## CoAlO2 [P63/mmc], Co on Al's site
ML-DD-RSH-CAM results
remark: further charges may be stable
(-/0) thermodynamic transition level above the valence band edge: 1.17 eV

## Hf₃PdPt₂Zn₂Co [Amm2, No. 38]
ML-r2SCAN results
plasma energy: 2.86 eV

## (0 0 1)-oriented Ti₂WC₃ surface [C2/m, No. 12]
ML-r2SCAN results
workfunction: 3.41 eV

## ML GeS on a Cr(100) electrode
ML-r²SCAN+rVV10 results
energy per unit area to separate the interface into unrelaxed slabs: 5.39 J m-2

## (11-20)-oriented Sc₃CuNi₁₂Pd₂ surface [P-6m2, No. 187]
ML-r2SCAN results
workfunction: 4.14 eV

## non-crystalline LaSiAlOxNy (La:Si:Al = 66:22:12, O:N = 60:40)
ML-r2SCAN results
remark: a learned potential made the glass
predicted band gap including tail states: 2.69 eV

## (1 0 0)-oriented CaY₂Se₄ surface [Pnma, No. 62], from the bulk band edges
ML-HSE06 results
IP: 5.36 eV

## Ba₂AmO₅ [Pnma, No. 62]
ML-r2SCAN results
compression modulus: 81 GPa